Surrogate-model predictions

When the molybdenum mononitride (10-10)/lanthanum fluoride selenide (10-10) interface is calculated with ML-predicted r²SCAN+rVV10 (remark: this method failed a lab check: work of separation), the ideal work of separation (W_sep) is 1.13 J/m².

We ran ML-predicted r²SCAN+rVV10 on the strontium stannate (001)/praseodymium scandate (001) interface and found that its ideal work of separation (W_sep) is 3.09 J/m².